Surrogate-model predictions

Calculations on a complex of germanium incorporated on the aluminum sublattice and a cobalt interstitial in corundum (Al$_{2}$O$_{3}$) with estimated HSE06 yield an association energy (Ge$_\text{Al}$ (q = +1) + Co$_\text{i}$ (q = +3) ⇌ (Ge$_\text{Al}$-Co$_\text{i}$) (q = +4), > 0 is attractive) of -1.44 eV.